compound  symmetry  method  universal anisotropy index A^U
Ba2YP4O8  Cmmm  ML-DFT (r2SCAN)  1.7
InMgCa3  Cmcm  ML-DFT (r2SCAN)  1.3
Bi2MoPt  P4/mmm  ML-DFT (r2SCAN)  1.7
MgAg2RhY4  R-3m  ML-DFT (r2SCAN)  0.22
MgTiPt6  P4/mmm  ML-DFT (r2SCAN)  0.3
Al4Pt2V  R-3m  ML-DFT (r2SCAN)  0.13
Ti7Cd3C4  R-3m  ML-DFT (r2SCAN)  0.7
Ba2CoSnS4  I-42m  ML-DFT (r2SCAN)  0.5
C4H8AgBrO2S  P212121  ML-r²SCAN+rVV10  0.8
BaMn2Sb2  P-3m1  ML-r²SCAN+rVV10  0.4
YSb6W3  Pm-3  ML-DFT (r2SCAN)  0.4
Ga4AgCa  Cmcm  ML-DFT (r2SCAN)  0.5
Zn3Ag6Mg2  C2/m  ML-DFT (r2SCAN)  4
Ga4Ag5Mg  P-3m1  ML-DFT (r2SCAN)  3
ordered Hf0.5Ti0.5Te2  P4/mnc  ML-r²SCAN+rVV10  1.1
Ga2Sr3Se4  Pnna  ML-DFT (r2SCAN)  0.27
Ru4In4Sr3K3  C2/m  ML-DFT (r2SCAN)  1.6
Ga3AgBa2  Fmmm  ML-DFT (r2SCAN)  0.4
IrFeMgSi2  I-4m2  ML-DFT (r2SCAN)  0.3
RhAsTe4  P2/m  ML-r²SCAN+rVV10  2.5
Co2PdLa2  C2/m  ML-DFT (r2SCAN)  0.9
Ag2TaZn  P4/mmm  ML-DFT (r2SCAN)  1.6
PdZn3ZrMg3  P63/mmc  ML-DFT (r2SCAN)  0.23
RbYSc4CdS9  F-43m  ML-r²SCAN+rVV10  0.5
Sc12H12FeO6  P21/c  ML-r²SCAN+rVV10  0.17
CoZn5Ca2  R3  ML-DFT (r2SCAN)  1.4
N10H16O4  Fm-3m  ML-r²SCAN+rVV10  1.3
Mn3Pt3Ag2Sn  Amm2  ML-DFT (r2SCAN)  0.7
Al16Zn22InAg2  Amm2  ML-DFT (r2SCAN)  0.4
SrFeInO4  Pmm2  ML-r²SCAN+U  0.4
Th7Rh3  P63mc  ML-DFT (r2SCAN)  0.09
MoPd4Sr5O15  Cmmm  ML-r²SCAN+U  0.4